Estimated by a model fitted to DFT

Task: estimate the ML-predicted r²SCAN+rVV10 result for I-42d AgGaS2(101) on I4/mmm Rb2HgO2(001).
Answer: work of separation 0.29 J/m²

Q: What does ML-predicted r²SCAN+rVV10 give for P6/mmm ThNi2(0001) on Fm-3m Xe(110) (remark: this method failed a lab check: work of separation)?
A: The work of separation is 0.26 J/m².

Q: What does ML-predicted r²SCAN+rVV10 give for P63/mmc Ta3AlC2(0001) on Immm Rb2PtS2(011) (remark: this method failed a lab check: work of separation)?
A: The work of separation is 0.52 J/m².

Task: estimate the ML-predicted r²SCAN+rVV10 result for I4/mmm WSi2(110) on R-3m RbYS2(0001) (remark: this method failed a lab check: work of separation).
Answer: work of separation 0.34 J/m²

Q: What does ML-predicted r²SCAN+rVV10 give for Im-3m Mo(111) on R-3m SrUO4(01-12) (remark: this method failed a lab check: work of separation)?
A: The work of separation is 2.27 J/m².

Q: What does ML-predicted r²SCAN+rVV10 give for P-3m1 Co2AlSi2(0001) on C2/c LaNbO4(22-1) (remark: this method failed a lab check: work of separation)?
A: The work of separation is 1.43 J/m².

Q: What does ML-predicted r²SCAN+rVV10 give for P-4m2 AlGaAs2(100) [zincblende (110)] on F-43m CdS(110)?
A: The work of separation is 1.62 J/m².

Q: What does ML-predicted r²SCAN+rVV10 give for P42/n Ag4SiO4(110) on P42/mnm ZnSb2O6(101)?
A: The work of separation is 1.28 J/m².

Q: What does ML-predicted r²SCAN+rVV10 give for Pmmn Cu3Al(001) on R3m Sb2TeSe2(0001) (remark: this method failed a lab check: work of separation)?
A: The work of separation is 0.76 J/m².

Task: estimate the ML-predicted r²SCAN+rVV10 result for Fm-3m Ag(110) on P21/c Bi2O3(10-1) (remark: this method failed a lab check: work of separation).
Answer: work of separation 0.6 J/m²

Task: estimate the ML-predicted r²SCAN+rVV10 result for Imm2 SrSi6N8(100) on Fm-3m BaSe(100).
Answer: work of separation 1.52 J/m²

Task: estimate the ML-predicted r²SCAN+rVV10 result for Pm-3m Ni3Ge(100) on P-3m1 PtTe2(0001).
Answer: work of separation 2.48 J/m²

Q: What does ML-predicted r²SCAN+rVV10 give for Fm-3m LaBi(100) on Fm-3m Pd(111)?
A: The work of separation is 2.62 J/m².

Task: estimate the ML-predicted r²SCAN+rVV10 result for Fddd TiGe2(010) on I4/mcm Ta2Ni(110).
Answer: work of separation 4.43 J/m²

Q: What does ML-predicted r²SCAN+rVV10 give for P4/nmm TaMoN(001) on I-42d AgAlTe2(110) (remark: this method failed a lab check: work of separation)?
A: The work of separation is 0.86 J/m².

Q: What does ML-predicted r²SCAN+rVV10 give for I41md NbAs(001) on Cmcm SnSe(010) (remark: this method failed a lab check: work of separation)?
A: The work of separation is 2.82 J/m².